Q: What does ML-r²SCAN+rVV10 give for non-crystalline Al₀.₇₃W₀.₁₄Nb₀.₁₃O₁.₈₄ (remark: a learned potential made the glass)?
A: The formation energy is -2.96 eV/atom.

Q: What does ML-r²SCAN+rVV10 give for non-crystalline hafnium tantalum oxynitride (Hf₀.₉Ta₀.₁O₀.₉₈₃N₀.₇₁₂) (remark: a learned potential made the glass)?
A: The formation energy is -2.80 eV/atom.

Q: What does ML-r²SCAN give for non-crystalline Zn₀.₄₈B₀.₃₃Te₀.₁₉ (remark: a learned potential made the glass)?
A: The formation energy is 0.02 eV/atom.

Q: What does ML-r²SCAN+rVV10 give for non-crystalline Sn₀.₄₈Zn₀.₃₈Mg₀.₁₄O₁.₄₈ (remark: a learned potential made the glass)?
A: The formation energy is -1.84 eV/atom.

Task: estimate the ML-r²SCAN+rVV10 result for non-crystalline SnGaInOx (Sn:Ga:In = 43:32:25) (remark: a learned potential made the glass).
Answer: formation energy -1.83 eV/atom

Task: estimate the ML-r²SCAN+rVV10 result for non-crystalline In₀.₆₃Ga₀.₁₉Sn₀.₁₃Zn₀.₀₅O₁.₅₄ (remark: a learned potential made the glass).
Answer: formation energy -1.81 eV/atom

Q: What does ML-r²SCAN+rVV10 give for amorphous Ge13Sb7Te75Se5 (remark: a learned potential made the glass)?
A: The formation energy is 0.06 eV/atom.

Q: What does ML-r²SCAN+rVV10 give for non-crystalline Pb₀.₆₆Si₀.₃₄O₁.₃₄ (remark: a learned potential made the glass)?
A: The formation energy is -2.02 eV/atom.

Q: What does ML-r²SCAN+rVV10 give for non-crystalline Te₀.₆₆S₀.₁₄P₀.₁₂Si₀.₀₈ (remark: a learned potential made the glass)?
A: The formation energy is 0.01 eV/atom.

Task: estimate the ML-r²SCAN+rVV10 result for non-crystalline Si₀.₄₆Te₀.₄₅Hf₀.₀₉ (remark: a learned potential made the glass).
Answer: formation energy -0.05 eV/atom

Q: What does ML-r²SCAN give for a-Fe₀.₅₄Ti₀.₃₆Hf₀.₁ (remark: a learned potential made the glass)?
A: The formation energy is 0.00 eV/atom.

Q: What does ML-r²SCAN+rVV10 give for non-crystalline Ta₀.₆₃Ba₀.₃Sr₀.₀₇O₁.₉₄ (remark: a learned potential made the glass)?
A: The formation energy is -3.20 eV/atom.

Task: estimate the ML-r²SCAN+rVV10 result for amorphous Ge55As6Te19Se20 (remark: a learned potential made the glass).
Answer: formation energy 0.03 eV/atom

Task: estimate the ML-r²SCAN+rVV10 result for amorphous Al37Si37Zr15B11 oxynitride with 22% N (remark: a learned potential made the glass).
Answer: formation energy -2.64 eV/atom

Task: estimate the ML-r²SCAN result for amorphous Co71B11Fe18 (remark: a learned potential made the glass).
Answer: formation energy 0.06 eV/atom

Task: estimate the ML-r²SCAN+rVV10 result for non-crystalline In₀.₆₂Ca₀.₂₉Ga₀.₀₉O₁.₃₅ (remark: a learned potential made the glass).
Answer: formation energy -2.13 eV/atom

Q: What does ML-r²SCAN+rVV10 give for amorphous Si64B23Se13 oxide (remark: a learned potential made the glass)?
A: The formation energy is -2.67 eV/atom.

Q: What does ML-r²SCAN+rVV10 give for amorphous Al26S49Se25 (remark: a learned potential made the glass)?
A: The formation energy is -0.60 eV/atom.

Q: What does ML-r²SCAN+rVV10 give for non-crystalline Se₀.₆₅S₀.₂₉Ge₀.₀₆ (remark: a learned potential made the glass)?
A: The formation energy is 0.05 eV/atom.

Q: What does ML-r²SCAN+rVV10 give for non-crystalline C-Si (43 at.% Si, balance C, 2.484 g/cc) (remark: a learned potential made the glass)?
A: The formation energy is 0.38 eV/atom.

Task: estimate the ML-r²SCAN+rVV10 result for non-crystalline B₀.₄₃Si₀.₃₁Al₀.₂₆O₁.₆₆ (remark: a learned potential made the glass).
Answer: formation energy -2.82 eV/atom

Q: What does ML-r²SCAN give for a-Fe₀.₆₃B₀.₂₈Ta₀.₀₅P₀.₀₄ (remark: a learned potential made the glass)?
A: The formation energy is -0.05 eV/atom.

Task: estimate the ML-r²SCAN+rVV10 result for non-crystalline In₀.₇₅Si₀.₁₂Zn₀.₀₇Sn₀.₀₆O₁.₅₅ (remark: a learned potential made the glass).
Answer: formation energy -1.93 eV/atom

Q: What does ML-r²SCAN+rVV10 give for non-crystalline Pb₀.₅₁Al₀.₄₉O₁.₂₅ (remark: a learned potential made the glass)?
A: The formation energy is -2.27 eV/atom.